Crystal  Theory  Remark  Shift in threshold voltage [V]
amorphous SiO2/HfO2 stack with an oxide layer whose cations are 75% actinium and 25% technetium  ML-DFT (r2SCAN)  a learned potential made the glass; this method failed a lab check; the HfO2 is largely crystalline  -0.553
amorphous SiO2/HfO2 stack with an oxide layer whose cations are 50% lead and 50% radium  ML-DFT (r2SCAN)  a learned potential made the glass; this method failed a lab check; the HfO2 is largely crystalline  -1.234
amorphous SiO2/HfO2 stack with an oxide layer whose cations are 75% molybdenum and 25% yttrium  ML-DFT (r2SCAN)  a learned potential made the glass; this method failed a lab check; the HfO2 is largely crystalline  -0.256
amorphous SiO2/HfO2 stack with an oxide layer whose cations are 75% vanadium and 25% boron  ML-DFT (r2SCAN)  a learned potential made the glass; this method failed a lab check; the HfO2 is largely crystalline  -0.206
amorphous SiO2/HfO2 stack with an oxide layer whose cations are 50% aluminum and 50% boron  ML-DFT (r2SCAN)  a learned potential made the glass; this method failed a lab check; the HfO2 is largely crystalline  0.027
amorphous SiO2/HfO2 with an oxide layer of 75% Al and 25% Mg  ML-DFT (r2SCAN)  a learned potential made the glass; this method failed a lab check; the HfO2 is largely crystalline  0.013
amorphous SiO2/HfO2 with an oxide layer of 50% Ce and 50% Ti  ML-DFT (r2SCAN)  a learned potential made the glass; this method failed a lab check; the HfO2 is largely crystalline  -0.388
amorphous SiO2/HfO2 with an oxide layer of 75% Yb and 25% Sc  ML-DFT (r2SCAN)  a learned potential made the glass; this method failed a lab check; the HfO2 is largely crystalline  -0.225